| Formula | Theory | Remark | Dielectric constant κ (static) |
|---|---|---|---|
| melt-quenched amorphous Al0.58Y0.42OxNy (N/(N+O) = 0.35) | ML-DFT-r2SCAN | a learned potential made the glass | 14 |
| melt-quenched amorphous Si0.82Zr0.15B0.03O1.985 | ML-DFT-r2SCAN | a learned potential made the glass | 4.9 |
| amorphous Hf40Fe30Ba21Ti9 oxide | ML-DFT-r2SCAN | a learned potential made the glass | 16 |
| melt-quenched amorphous La0.95Hf0.05OxNy (N/(N+O) = 0.33) | ML-DFT-r2SCAN | a learned potential made the glass | 28 |
| amorphous Hf65Ta24Al11 oxide | ML-DFT-r2SCAN | a learned potential made the glass | 18 |
| amorphous Ti38Si25Ta21Nb16 oxide | ML-DFT-r2SCAN | a learned potential made the glass | 16 |
| melt-quenched amorphous Si0.98Ge0.02O2 | ML-DFT-r2SCAN | a learned potential made the glass | 3.8 |
| amorphous Zr85Bi15 oxide | ML-DFT-r2SCAN | a learned potential made the glass | 25 |
| amorphous Te74Ti16Ge5La5 oxide | ML-DFT-r2SCAN | a learned potential made the glass | 22 |
| amorphous In74Sn16N10 oxide | ML-DFT-r2SCAN | a learned potential made the glass | 16 |
| a-Hf₂₇.₆Ba₆Ge₁.₈O₆₄.₇ | ML-DFT-r2SCAN | a learned potential made the glass | 17 |
| melt-quenched amorphous Fe24Te58Zr18 | ML-DFT-r2SCAN | a learned potential made the glass | 21 |
| melt-quenched amorphous Ge57S43 | ML-DFT-r2SCAN | a learned potential made the glass | 20 |
| melt-quenched amorphous Bi0.76Sn0.24O1.62 | ML-DFT-r2SCAN | a learned potential made the glass | 23 |
| amorphous Si55Hf22Co19Nb4 oxynitride with 22% N | ML-DFT-r2SCAN | a learned potential made the glass | 9 |
| melt-quenched amorphous La0.7Bi0.3O1.5 | ML-DFT-r2SCAN | a learned potential made the glass | 24 |
| melt-quenched amorphous Al0.73B0.27OxNy (N/(N+O) = 0.11) | ML-DFT-r2SCAN | a learned potential made the glass | 7.5 |
| melt-quenched amorphous Ba0.48Hf0.49Al0.03OxNy (N/(N+O) = 0.43) | ML-DFT-r2SCAN | a learned potential made the glass | 17 |
| melt-quenched amorphous Si0.65Ba0.35OxNy (N/(N+O) = 0.21) | ML-DFT-r2SCAN | a learned potential made the glass | 10 |
| amorphous W51Ti27Nb15Pd7 oxide | ML-DFT-r2SCAN | a learned potential made the glass | 15 |
| melt-quenched amorphous Hf0.61Sc0.39OxNy (N/(N+O) = 0.72) | ML-DFT-r2SCAN | a learned potential made the glass | 25 |
| amorphous As94Zr6 oxide | ML-DFT-r2SCAN | a learned potential made the glass | 9 |
| amorphous B79Ca21 oxide | ML-DFT-r2SCAN | a learned potential made the glass | 6.1 |
| melt-quenched amorphous Si0.73Ga0.27OxNy (N/(N+O) = 0.57) | ML-DFT-r2SCAN | a learned potential made the glass | 8 |